## ZnₓMg₁₋ₓTe (x = 0.8125)–Al₀.₃₇₅Ga₀.₆₂₅As₀.₄₃₇₅Sb₀.₅₆₂₅ heterointerface grown on InAs(110)
ML-HSE06+SOC results
remark: this method failed a lab check
ΔE_c (Al₀.₃₇₅Ga₀.₆₂₅As₀.₄₃₇₅Sb₀.₅₆₂₅ relative to Zn₀.₈₁₂₅Mg₀.₁₈₇₅Te): -0.78 eV